Rough figures, taken from calculations and perturbed at random

Compound; System; Theory; Remark; Ε(+6/+5) − E_V [eV]
monoclinic HfO2; complex of nitrogen replacing an oxygen atom and a vacancy on the oxygen site; approximate HSE06; "N_O–v_O(+6) may not be converged; the host may rearrange around N_O–v_O(+5)"; 0.68